Approximate values from a learned model:

Calculations on SiO₂/HfO₂ (amorphous, oxide dipole layer with Mo/Pm = 50/50) with ML-r²SCAN (remark: a learned potential made the glass; this method failed a lab check; the HfO2 is largely crystalline) yield a ΔVt of -0.354 V.
With ML-r2SCAN+rVV10, we obtain for glassy Ni₁₃Se₈₇ (remark: a learned potential made the glass) a formation energy of -0.03 eV atom⁻¹.
Calculations on a TiC/Ge(110) Schottky contact with ML-r²SCAN yield a specific interfacial energy of 0.69 J/m².
With ML-r²SCAN, we obtain for a NbIr₃/ZnTe(110) Schottky contact a specific interfacial energy of 1.53 J/m².
Calculations on antisite S on the P sublattice (S_P) in KIn₂PS₂ (I4̄m2) with ML-r2SCAN+rVV10 with HSE06 band edges (remark: further charges may be stable) yield an ε(0/+) − Ev of 1.93 eV.
Calculations on a (100) slab of Sc₃InS (Pnma) with ML-r2SCAN+rVV10 yield a work function φ of 2.92 eV.
Calculations on LiInCl₄ (P2₁/c) with ML-r²SCAN yield an enthalpy of formation of -1.60 eV atom⁻¹.
With ML-r2SCAN+rVV10, we obtain for Ti₂H₁₁N₉O₈ (Cc) a valence-band hole effective mass of 11.4 mₑ.
Calculations on the amorphous B₀.₆Nb₀.₄O₁.₉/GaAs heterojunction with ML-r2SCAN with hybrid band edges (remark: a learned potential made the glass; this method failed a lab check) yield a ΔEc (barrier for electrons) of 1.01 eV.
With ML-r2SCAN+rVV10 with HSE06 band edges, we obtain for orthorhombic Ag₃Sn(001) on top of rhombohedral CaSnF₆(011̄2) (remark: this method failed a lab check) an n-type Schottky barrier of 1.01 eV.
With ML-r2SCAN+rVV10, we obtain for K₃Rb₄NaAs₈Pb₈ (C222₁) an average lattice thermal conductivity κL at 300 K without isotope scattering (Boltzmann transport equation, r2SCAN) of 0.37 W/(m K).
Calculations on RbPt₂Te₃ (R3̄m) with ML-r2SCAN+rVV10 yield a compression modulus of 28.4 GPa.